Estimates, from a fitted model

Columns: ML-estimated conduction-band effective mass [m₀]; ML-estimated melting point [K]; ML-estimated shear modulus [GPa]
SnCdSb₂: 0.0188 679 18.5
FeNaP: 1.60 1290 37.4
Ag₀.₈₇K₀.₁₃Br: 0.292 685 7.6
MgGeS3 (Pnma): 0.79 1096 26.1
Ba0.3Ca0.7SnO3 (Pm-3m): 0.325 2108 97
Ge₀.₀₃₉₃Sn₀.₉₄₃₁Se (Fm-3m, No. 225): 0.083 1081 23.4
Fe₃MgTe₄ (I-42m, No. 121): 1.71 1199 15.7
Pb₂O₄N₄S₃: 1.29 692 13.6